At the ML-DFT-r2SCAN level, neutral V_O in tetragonal Ba2GdO6Sb [#87] shows a change of the net moment by a vacancy of -0.016 μB.
At the ML-DFT-r2SCAN level, neutral V_Zn in cubic FeSiZn2 [#225] shows a change of the net moment by a vacancy of 0.023 μB.
According to ML-DFT-r2SCAN, neutral v_V in trigonal NbNi15PtRh7V7 [#164] has a change of the net moment by a vacancy of 0.178 μB.
At the ML-r2SCAN+D4 level, neutral V_S in rhombohedral BiS4Se4TbZn5 [#160] (remark: 4f moments left out) shows a change of the net moment by a vacancy of 0.002 μB.
According to ML-DFT-r2SCAN, neutral V_O in tetragonal Nb5O9Pb2 [#123] has a change of the net moment by a vacancy of 0.000 μB.
According to ML-r2SCAN+U, neutral V_O in monoclinic GeNiO3 [#15] has a change of the net moment by a vacancy of 0.002 μB.
According to ML-DFT-r2SCAN, a neutral Se vacancy in In20As9P3Se12 [Pnma] has a change of the net moment by a vacancy of 0.001 μB.
At the ML-DFT-r2SCAN level, a neutral Os vacancy in TiOs [Pm-3m] shows a change of the net moment by a vacancy of -0.006 μB.
According to ML-DFT-r2SCAN, a neutral In vacancy in TbScIn [P-62m] (remark: 4f moments left out) has a change of the net moment by a vacancy of -0.401 μB.
According to ML-DFT-r2SCAN, neutral V_Ta in orthorhombic IrTaW [#42] has a change of the net moment by a vacancy of -0.001 μB.
According to ML-DFT-r2SCAN, a neutral Bi vacancy in Th5Au2Bi [I4/mcm] has a change of the net moment by a vacancy of 0.001 μB.
According to ML-DFT-r2SCAN, neutral V_Y in tetragonal CrNi2Sb3Y3 [#119] has a change of the net moment by a vacancy of -0.901 μB.
According to ML-DFT-r2SCAN, neutral V_Ag in orthorhombic AgGdZn2 [#63] has a change of the net moment by a vacancy of 0.096 μB.
At the ML-r2SCAN+rVV10 level, neutral V_Te in monoclinic GaTe3Y [#4] shows a change of the net moment by a vacancy of -0.001 μB.
According to ML-DFT-r2SCAN, a neutral Te vacancy in PrPd3Te4 [Pm-3n] (remark: 4f moments left out) has a change of the net moment by a vacancy of -0.001 μB.
At the ML-DFT-r2SCAN level, neutral V_Ni in tetragonal FeNi2Ti [#123] shows a change of the net moment by a vacancy of -0.402 μB.